Neural-network predictions for known or invented materials

When BaAg2Ge2 (space group Cmcm) is calculated with ML-r²SCAN, the reflectance at 650 nm is 44.6 %.
When La3Ca2Rh2 (space group C2/m) is calculated with ML-r²SCAN, the reflectance at 650 nm is 54.3 %.
When orthorhombic In₃Ni₄Ga₄ (space group Immm) is calculated with ML-r²SCAN, the reflectance at 650 nm is 62.0 %.
We ran ML-r²SCAN on trigonal Sc₅Nb₈Mo₅ (space group P3̄m1) and found that its reflectance at 650 nm is 60.5 %.